K2SiGe (Ibca) was studied in ML-DFT (r2SCAN), where its density equals 2.29 g/cm³.